{"formula": "P-3m1 Ti2O(10-10) on R3m GeO(11-20)", "xc": "ML-r2SCAN+rVV10 with HSE06 band edges", "remark": "this method failed a lab check", "Schottky barrier Φ_n [eV]": 1.43}
{"formula": "cubic TiN(100)/hexagonal SrP(10-10) Schottky contact", "xc": "ML-r2SCAN+rVV10 with HSE06 band edges", "remark": "this method failed a lab check", "Schottky barrier Φ_n [eV]": 0.32}